formula & space group & system & method & migration energy ΔE$_m$ [eV] \\
\hline
germanium diselenide & R3m & diffusion of interstitial Se, path: the easiest & ML-r2SCAN+rVV10 on a learned potential's paths & 0.42 \\
barium orthotitanate & Pnma & Ba vacancy diffusion, ion charge: 2, path: the easiest & ML-r2SCAN on a learned potential's paths & 1.41 \\
Ag$_4$Cu$_5$Si & P4/mmm & diffusion of interstitial Cu, path: the easiest & ML-r2SCAN on a learned potential's paths & 0.18 \\
InTi$_3$N$_4$ & Pm-3m & N vacancy diffusion, path: the easiest & ML-r2SCAN on a learned potential's paths & 1.81 \\